Approximate values from a learned model for materials that may not exist (not calculations)

InAs0.9375P0.0625/Al0.75Ga0.25As0.8125Sb0.1875 on AlSb(001) / ML-HSE06 + SOC (remark: this method failed a lab check) / valence band offset ΔEv (positive if lower in Al0.75Ga0.25As0.8125Sb0.1875) -0.09 eV
Ge1 O6 Sb2 in C2/c / ML-r2SCAN / high-frequency dielectric constant ε∞ (r2SCAN) 4.33
B1 Be2 Li1 O12 Ta2 Tb2 in Pnma / ML-r2SCAN / isotopically pure average lattice thermal conductivity at 300 K (r2SCAN, BTE) 4.8 W m-1 K-1
K2 S3 Se1 Zn1 Zr1 in P1 / ML-r2SCAN+rVV10 / orientation-averaged linear expansion coefficient α(300 K) 21.1 10⁻⁶/K
C17H18S5 in C2 / ML-r2SCAN+rVV10 / effective mass of electrons 5.2 m_0
Pd(001) in contact with Nb2O5(111) / ML-r2SCAN+rVV10 with HSE06 band edges / electron barrier height 0.92 eV
Hf8 N9 Sc1 Zr2 in Immm / ML-r2SCAN / formation energy from the elements -1.81 eV/atom
Al3 Ir1 Zr3 in Cmcm / ML-r2SCAN / formation energy from the elements -0.68 eV/atom
B8 Be1 O16 Sr3 in P2 / ML-r2SCAN (remark: without LO-TO splitting) / top zone-centre optical mode 1527 cm-1
In2 Mg1 P4 Si1(101) surface in Ibam / ML-r2SCAN+rVV10 / E_surf 0.86 J m-2
O6 Ti2 W1 in C2/m / ML-r2SCAN+U and HSE06 / high-frequency relative permittivity 8.2
Cu3 Nb1 S4 in P-43m, selenium substituting for sulfur (Se_S) / ML-r2SCAN with HSE06 band edges (remark: further charges may be stable) / trap level Et − Ev (+/0) 0.01 eV
Ga3 Sc1 Sr2 in Fmmm / ML-r2SCAN / ħω_p 2.61 eV
Ga3 Mo1 O6 in Ia-3 / ML-r2SCAN (remark: without LO-TO splitting) / top zone-centre optical mode 718 cm-1
Be2 K2 Na4 O5 in P4_2/mnm, calcium substituting for potassium (Ca_K) / ML-r2SCAN with HSE06 band edges (remark: further charges may be stable) / trap level Et − Ev (+/0) 3.97 eV
Ta3Au deposited on amorphous SiO2 / ML-r2SCAN (remark: a learned potential made the glass) / rigid work of separation 1.24 J m-2
BaSnO3–BiAlO3 heterointerface grown on LaAl0.5Ga0.5O3(001) / an ML model of a dielectric-dependent hybrid + SOC (remark: this method failed a lab check) / conduction band offset ΔEc (positive if lower in BaSnO3) 0.29 eV
Bi25 N1 V27(001) surface in P1 / an ML model of the study of adsorption in HSE06 (starting from r2SCAN's structures) / adsorption energy E_ads of H at the HSE06 level -0.47 eV
Hf0.5Al0.5O0.42N0.89 glass / ML-r2SCAN+rVV10 (remark: a learned potential made the glass) / Young's modulus E 178 GPa
amorphous Ti0.9Ga0.1O1.95 on GaN / ML-r2SCAN with hybrid band edges (remark: a learned potential made the glass; this method failed a lab check) / conduction band offset ΔEc (positive if lower in GaN) 0.69 eV
amorphous Sc44Si39La17 oxide / ML-r2SCAN (remark: a learned potential made the glass) / formation energy per atom (ΔEf) -3.40 eV/atom
Ge8 Sc3 Se24 Si5 Y1 in Cm / ML-r2SCAN+D4 / formation energy from the elements -0.71 eV/atom
β-Al0.75Ga1.25O3/β-AlIn0.5Ga0.5O3 on β-Ga2O3(010) / an ML model of a dielectric-dependent hybrid + SOC (remark: this method failed a lab check) / valence band offset ΔEv (positive if lower in β-AlIn0.5Ga0.5O3) 0.07 eV
O3 V1 Zr1 in R-3 / ML-r2SCAN+U and HSE06 / static k value 14.8